Source of all values: a machine-learned model estimating the named method's output, not calculations or measurements. Some random noise has been added.

The binding energy (cost of moving the two defects far apart, all species neutral) for a single Ti atom replacing Ca next to Se at a site normally held by F in fluorite CaF2, according to ML-HSE06, is about 6.5 eV.
Estimated binding energy for In on the Si sublattice paired with Ni at a site normally held by Si at nearest-neighbour distance in 4H-SiC (remark: all defects neutral) (ML-HSE06): 0.6 eV.
For the first-neighbour pair formed by one Ti atom in place of a host Al atom and W at an interstitial site in AlAs (F-43m), the binding energy (cost of moving the two defects far apart, all species neutral) expected from ML-HSE06 is 1.1 eV.
Next is one Te atom in place of a host O atom adjacent to one W atom in an interstitial position in SnO (P4/nmm), where ML-HSE06 puts the pair dissociation energy (energy needed to split the neutral pair into isolated neutral defects) at -0.8 eV.
Next is one N atom adsorbed on the sheet as a nearest neighbour of an adsorbed Ni atom in monolayer WSe2, where ML-HSE06 puts the pairing energy (isolated neutral defects minus neutral pair, positive if bound) at 3.0 eV.
This section concerns the Pt_i defect in the first coordination shell of substitutional Nb on the Ti site in tetragonal SrTiO3, whose pair binding strength (energy by which the neutral pair lies below its separate neutral constituents) in ML-HSE06 is 0.7 eV.
In ML-HSE06, the binding energy (neutral pair relative to its separate neutral parts, positive if bound) associated with interstitial Ag directly beside a single Pd interstitial in tetragonal SrTiO3 is 0.7 eV.
The ML-HSE06 functional places the defect-pair binding energy for a complex of O on the As sublattice and Co at a site normally held by Al at nearest-neighbour separation in AlAs (remark: all defects neutral) at 0.4 eV.
The predicted neutral binding energy (referenced to the two isolated neutral defects, positive if pairing is favoured) for the 1NN complex of interstitial B with the Ti_i defect in TiO2 (I41/amd), using ML-HSE06, is -0.7 eV.
Here the binding energy (separated minus paired, all defects neutral) for the first-neighbour pair formed by one Nb atom in an interstitial position and substitutional As on the N site in BN (P63/mmc) is given by ML-HSE06 as about 0.76 eV.
System: interstitial Ag adjacent to an interstitial vanadium atom in zinc-blende ZnTe; functional: ML-HSE06; association energy (energy released on pairing, with all species neutral): about 0.9 eV.
The value we adopt for the ML-HSE06 binding energy (cost of moving the two defects far apart, all species neutral) of the first-neighbour pair formed by a single Mn interstitial and a single S atom replacing O in ZrO2 (P21/c) is 0.30 eV.
ML-HSE06 predicts the defect-pair binding energy (all species neutral, positive for attraction) for an extra Cu atom between lattice sites immediately neighbouring the As-on-O substitution in β-Ga2O3 to be 1.58 eV.
Checked the ML-HSE06 binding energy (neutral pair relative to its separate neutral parts, positive if bound) for Cr occupying one C site as a nearest neighbour of an interstitial Mn atom in diamond and got 5.37 eV.
Within the ML-HSE06 approximation, the binding energy (energy released when two neutral defects form a neutral pair) for As occupying one Sb site in the first coordination shell of Br substituting for Sb in zinc-blende GaSb takes the value about 0.1 eV.
